Machine-learning estimates, not calculations

I4/mmm TiH2(112) on Pm-3m Ti3AlC(100); ML-estimated r²SCAN+rVV10; separation work 3.38 J/m^2
film of trinickel silicide (111) [Pm-3m] on zirconium silicon sulfide (001) [P4/nmm]; ML-estimated r²SCAN+rVV10; separation work 1.48 J/m^2
Pbcn Mo2C(111) on I4/mmm TaNi2(001); ML-estimated r²SCAN+rVV10; separation work 4.55 J/m^2
film of trinickel silicide (100) [Pm-3m] on niobium-tin(100) [Pm-3n]; ML-estimated r²SCAN+rVV10; separation work 4.5 J/m^2
film of Ti5Se4(110) [I4/m] on thallium hexachloroplatinate (100) [Fm-3m]; ML-estimated r²SCAN+rVV10 (remark: this method failed a lab check: work of separation); separation work 0.56 J/m^2
Pm-3m Ni3Si(110) on Fm-3m BaS(100); ML-estimated r²SCAN+rVV10 (remark: this method failed a lab check: work of separation); separation work 1.47 J/m^2
Ag(111) on Mo2N(101) (anti-anatase structure); ML-estimated r²SCAN+rVV10 (remark: this method has passed no lab check, and failed one on pairs that react); ideal work of separation (W_sep) 2.09 J/m^2
film of silicon triboride (010) [Imma] on barium fluoride (110) [Fm-3m]; ML-estimated r²SCAN+rVV10; separation work 0.97 J/m^2
film of TiW(100) [Fd-3m] [bcc (100)] on GeAsSe(001) [Pnna]; ML-estimated r²SCAN+rVV10 (remark: this method failed a lab check: work of separation); separation work 2.92 J/m^2
R-3m Th3N4(0001) on Pmn21 Cu2CdSiSe4(010); ML-estimated r²SCAN+rVV10; separation work 0.97 J/m^2
film of CaPtO3(010) [Cmcm] on copper cadmium germanium sulfide (010) [Pmn21]; ML-estimated r²SCAN+rVV10; separation work 0.85 J/m^2
film of NdPt2(110) [Fd-3m] on potassium sulfate (001) [Pnma]; ML-estimated r²SCAN+rVV10 (remark: this method failed a lab check: work of separation); separation work 0.93 J/m^2